Machine-learning estimates for possibly hypothetical materials (not simulated directly):

Q: What does ML-DFT-r2SCAN give for the Ba-Mg-Ga compound BaMgGa in C2/m?
A: The Poisson ratio is 0.254.